Output of a DFT surrogate for materials that may not exist:

When Nb<sub>3</sub>FeO<sub>4</sub>F<sub>5</sub> (space group P2<sub>1</sub>) is calculated with ML-HSE06, the estimated E<sub>gap</sub> is 1.22 eV.
When C<sub>12</sub>H<sub>36</sub>Br<sub>8</sub>S<sub>6</sub>O<sub>2</sub>Pd<sub>3</sub> (space group P-1) is calculated with ML-HSE06, the estimated E<sub>gap</sub> is 2.39 eV.
When Li2CdSnSe2S2 (space group C2) is calculated with ML-G0W0 with spin-orbit coupling, the estimated E<sub>gap</sub> is 3.04 eV.
We ran ML-HSE06 on FrAuBr3 (space group I4/mmm) and found that its estimated E<sub>gap</sub> is 0.88 eV.